Machine-learning estimates for possibly hypothetical materials.

CuAlLaSe₃ in #8 by ML-DFT-HSE06 -> αe 24.0 Å³ per formula unit
Pu₂GeSe₅ in #15 by ML-r²SCAN+rVV10 -> mass per unit volume 7.42 g/cm3